Estimated by a model fitted to DFT

surrogate r2SCAN+rVV10 predicts that Re(0001) on CaZrO3(001) (orthorhombic perovskite structure) (remark: this method failed a lab check: a work of adhesion's change between two substrates) has a work of separation of 1.61 J/m².
surrogate r2SCAN+rVV10 predicts that P6_3/mmc CuS(0001) on a Fm-3m K2O(111) substrate (remark: this method failed a lab check: work of separation) has a work of separation of 0.71 J/m².
surrogate r2SCAN+rVV10 gives P2_12_12 Pd7Se4(010) on a Cmc2_1 Rb2Se3(110) substrate (remark: this method failed a lab check: work of separation) a work of separation of 0.78 J/m².
surrogate r2SCAN+rVV10 predicts that Pm-3m BaMoO3(100) on I4/mmm Ca4P2O(001) (remark: this method failed a lab check: work of separation) has a work of separation of 1.81 J/m².
surrogate r2SCAN+rVV10 predicts that I4/mmm VNi3(101) on a F-43m InAs(110) substrate (remark: this method failed a lab check: work of separation) has a work of separation of 3.13 J/m².
surrogate r2SCAN+rVV10 predicts that P63/mmc Re(0001) on P4/mbm YB4(001) has a work of separation of 3.78 J/m².
surrogate r2SCAN+rVV10 predicts that BaWO4(001) (scheelite type) covered by V(110) (remark: this method failed a lab check: a work of adhesion's change between two substrates) has a work of separation of 1.71 J/m².
surrogate r2SCAN+rVV10 gives Fm-3m HgF2(110) on a Fm-3m PbSe(110) substrate a work of separation of 0.96 J/m².